compound; theory; remark; ΔVth [V]
a-SiO2/a-HfO2 interface with W–Tc oxide interlayer (cation ratio 75:25); ML-DFT-r2SCAN; "a learned potential made the glass; this method failed a lab check; the HfO2 is largely crystalline"; -0.220
a-SiO2/a-HfO2 interface with Sr–Ba oxide interlayer (cation ratio 75:25); ML-DFT-r2SCAN; "a learned potential made the glass; this method failed a lab check; the HfO2 is largely crystalline"; -1.231
a-SiO2/a-HfO2 interface with Be–Tl oxide interlayer (cation ratio 50:50); ML-DFT-r2SCAN; "a learned potential made the glass; this method failed a lab check; the HfO2 is largely crystalline"; -0.720
a-SiO2/a-HfO2 interface with Ge–Zr oxide interlayer (cation ratio 50:50); ML-DFT-r2SCAN; "a learned potential made the glass; this method failed a lab check; the HfO2 is largely crystalline"; -0.083
a-SiO2/a-HfO2 interface with Gd–La oxide interlayer (cation ratio 75:25); ML-DFT-r2SCAN; "a learned potential made the glass; this method failed a lab check; the HfO2 is largely crystalline"; -0.506
amorphous SiO2/HfO2 with an oxide layer of 50% Ag and 50% Zr, at 3.6×10¹⁴ cations/cm²; ML-DFT-r2SCAN; "a learned potential made the glass; this method failed a lab check; the HfO2 is largely crystalline"; -0.677
a-SiO2/a-HfO2 interface with Be–Ti oxide interlayer (cation ratio 75:25); ML-DFT-r2SCAN; "a learned potential made the glass; this method failed a lab check; the HfO2 is largely crystalline"; 0.117
amorphous SiO2/HfO2 with an oxide layer of 50% Ba and 50% V; ML-DFT-r2SCAN; "a learned potential made the glass; this method failed a lab check; the HfO2 is largely crystalline"; -0.775
amorphous SiO2/HfO2 with an oxide layer of 75% Sr and 25% Y; ML-DFT-r2SCAN; "a learned potential made the glass; this method failed a lab check; the HfO2 is largely crystalline"; -1.012
a-SiO2/a-HfO2 interface with Ba–Ca oxide interlayer (cation ratio 75:25); ML-DFT-r2SCAN; "a learned potential made the glass; this method failed a lab check; the HfO2 is largely crystalline"; -1.278
a-SiO2/a-HfO2 interface with U–Be oxide interlayer (cation ratio 75:25); ML-DFT-r2SCAN; "a learned potential made the glass; this method failed a lab check; the HfO2 is largely crystalline"; -0.142
a-SiO2/a-HfO2 interface with Tl–Ta oxide interlayer (cation ratio 75:25); ML-DFT-r2SCAN; "a learned potential made the glass; this method failed a lab check; the HfO2 is largely crystalline"; -0.969